Values estimated by a neural network for possibly hypothetical materials (not simulated directly).

Be3Mn4Si3O12Se in P-43n, cubic | ML-r²SCAN+U and HSE06 | peak electromechanical coupling k² of the shear thickness mode 0.9 %
Sr2ZnWN4 in Ima2 | ML-r2SCAN meta-GGA | peak electromechanical coupling k² of the shear thickness mode 11.6 %
SrLaAsSe in R3m, rhombohedral | ML-r²SCAN+rVV10 and r²SCAN | peak electromechanical coupling k² of the shear thickness mode 0.3 %
MgSc4O8 in P1, triclinic | ML-r²SCAN+U and HSE06 | peak electromechanical coupling k² of the shear thickness mode 3.4 %
HgCl2 in I-42d, tetragonal | ML-r²SCAN+rVV10 and r²SCAN | peak electromechanical coupling k² of the shear thickness mode 12.9 %
NiSrO2 in P-4m2, tetragonal | ML-r2SCAN meta-GGA | peak electromechanical coupling k² of the shear thickness mode 10.4 %
Mg2HgTe3 in P61, hexagonal | ML-r2SCAN meta-GGA | peak electromechanical coupling k² of the shear thickness mode 0.9 %
Ti2GeO6 in Pm, monoclinic | ML-r²SCAN+U and HSE06 | peak electromechanical coupling k² of the shear thickness mode 6.6 %
SrIn2Sb2O7 in R32 | ML-r2SCAN meta-GGA | peak electromechanical coupling k² of the shear thickness mode 0.5 %
RaNbO2N in P4mm, tetragonal | ML-r2SCAN meta-GGA | peak electromechanical coupling k² of the shear thickness mode 34.9 %
CuGaTeCs in I212121, orthorhombic | ML-r2SCAN meta-GGA | peak electromechanical coupling k² of the shear thickness mode 0.6 %
Zr2Ni2InBi in I-42d, tetragonal | ML-r2SCAN meta-GGA | peak electromechanical coupling k² of the shear thickness mode 0.1 %
RbMg2(BO3)F2 in R32, rhombohedral | ML-r2SCAN meta-GGA | peak electromechanical coupling k² of the shear thickness mode 0.1 %
La2Ag2O2TeSe in P4mm | ML-r2SCAN meta-GGA | peak electromechanical coupling k² of the shear thickness mode 0.2 %
AlBiP2 in R3m, rhombohedral | ML-r2SCAN meta-GGA | peak electromechanical coupling k² of the shear thickness mode 1.8 %
NH4Sn(NH3)O(AsO4) in P21, monoclinic | ML-r²SCAN+U+rVV10 and HSE06 | peak electromechanical coupling k² of the shear thickness mode 2.2 %
BeTiTeO6 in P312, trigonal | ML-r2SCAN meta-GGA | peak electromechanical coupling k² of the shear thickness mode 0.3 %
P2SeO6 in P21212, orthorhombic | ML-r²SCAN+rVV10 and r²SCAN | peak electromechanical coupling k² of the shear thickness mode 1.8 %
Ag3SbSe2Te2 in C2, monoclinic | ML-r²SCAN+rVV10 and r²SCAN | peak electromechanical coupling k² of the shear thickness mode 2.2 %
MgZnS2 in Pmn21, orthorhombic | ML-r2SCAN meta-GGA | peak electromechanical coupling k² of the shear thickness mode 3.2 %
La2Ag2O2SeS in P4mm, tetragonal | ML-r2SCAN meta-GGA | peak electromechanical coupling k² of the shear thickness mode 0.3 %
CrNb3Se6 in P1, triclinic | ML-r²SCAN+rVV10 and r²SCAN | peak electromechanical coupling k² of the shear thickness mode 1.4 %
MnRe6SnO16 in P63mc, hexagonal | ML-r²SCAN+U and HSE06 | peak electromechanical coupling k² of the shear thickness mode 0.7 %
Zr2Pd2InBi in I-42d, tetragonal | ML-r2SCAN meta-GGA | peak electromechanical coupling k² of the shear thickness mode 0.1 %
Mg2NiRuO6 in R3, rhombohedral | ML-r²SCAN+U and HSE06 | peak electromechanical coupling k² of the shear thickness mode 5.1 %
Li2BeSiTe3Se in Cm, monoclinic | ML-r²SCAN+rVV10 and r²SCAN | peak electromechanical coupling k² of the shear thickness mode 1.4 %
Mg3ZnTe4 in P-43m, cubic | ML-r²SCAN+rVV10 and r²SCAN | peak electromechanical coupling k² of the shear thickness mode 0.7 %
Ho5Cr2O12 in C2 | ML-r²SCAN+U and HSE06 | peak electromechanical coupling k² of the shear thickness mode 0.9 %
In2SnS in Pnn2, orthorhombic | ML-r²SCAN+rVV10 and r²SCAN | peak electromechanical coupling k² of the shear thickness mode 2.9 %
Zr2PtPdBi2 in I-42d | ML-r2SCAN meta-GGA | peak electromechanical coupling k² of the shear thickness mode 0.4 %
Ag3TaTeO2S in Cm, monoclinic | ML-r2SCAN meta-GGA | peak electromechanical coupling k² of the shear thickness mode 4.0 %
BaGa2SiS6 in P1, triclinic | ML-r2SCAN meta-GGA | peak electromechanical coupling k² of the shear thickness mode 5.0 %